crystal; symmetry; functional; average electron effective mass [m0]
Sr2Al2Sn2Se2O3F4; Pmm2; ML-DFT-r2SCAN; 0.49
Lu3Si6N11; Immm; ML-DFT-r2SCAN; 0.98
CsSr2Cl5; Immm; ML-r2SCAN+rVV10; 0.58
Al2Si2O7; C2/m; ML-DFT-r2SCAN; 0.45
Cs4Ca3Cl10; I4/mmm; ML-r2SCAN+rVV10; 0.50
YBS3; R-3c; ML-HSE06 with spin-orbit coupling where it matters, over all directions; 0.89
TaAlSnWO8; P3m1; ML-r2SCAN+rVV10; 2.18
CdThMo3O12; P63/m; ML-DFT-r2SCAN; 5.3